Compound, Space group, Theory, Isochoric specific heat at 298 K [J/(g K)]
Ac3O4Br, C2/c, ML-r²SCAN, 0.219